Machine-learning estimates, not calculations

zircon-type ZrSiO₄, Ge(Zr)-In(Si) complex | ML-HSE06 | binding energy (Ge(Zr)¹⁺ + In(Si)⁰ -> (Ge(Zr)–In(Si))¹⁺, positive = bound): 0.64 eV
cubic BAs [F-43m], O on As's site next to interstitial Na | ML-estimated HSE06 | binding energy (O(As)⁰ + Naᵢ¹⁺ -> (O(As)–Naᵢ)¹⁺, positive = bound): 0.54 eV
wurtzite ZnO [P63mc], Ag on Zn's site next to interstitial Cu | ML-predicted HSE06 | binding energy (Ag(Zn)¹⁻ + Cuᵢ¹⁺ -> (Ag(Zn)–Cuᵢ)⁰, positive = bound): 0.96 eV
diamond cubic silicon [Fd-3m], Cu at an interstitial site next to vanadium at an interstitial site | estimated HSE06 | binding energy (Cuᵢ⁰ + vanadiumᵢ⁰ -> (Cuᵢ–vanadiumᵢ)⁰, positive = bound): 0.93 eV